* tetragonal Co3AsP (I4mm): ML-DFT-HSE06 estimated band gap 0.00 eV
* monoclinic Cu5AlO4 (C2): ML-DFT-r2SCAN electronic permittivity 6.71
* cubic Ta6CrAl (Pm-3), v_Ta^{0}, under tantalum-rich conditions: ML-DFT-r2SCAN formation energy 3.13 eV
* (120) orthorhombic AlNiGeN3 surface (Pna21): ML-DFT-r2SCAN ionization energy 4.79 eV
* NbMnP (Pnma), neutral P vacancy, P-rich: ML-r2SCAN+rVV10 formation energy 3.62 eV
* rock-salt ThGe (100)/cubic ScPdSb (110): ML-r2SCAN+rVV10 (remark: this method failed a lab check) work of separation 1.73 J/m²
* orthorhombic In2GeSe5 (Pnma): ML-r2SCAN+rVV10 mean lattice thermal conductivity with one isotope of each element at 300 K by the Boltzmann equation in r2SCAN 1.26 W/(m K)
* hexagonal AlN (10-10) on a hexagonal WSe2 (0001) substrate: ML-r2SCAN+rVV10 with HSE06 band edges valence offset (film less substrate) -1.45 eV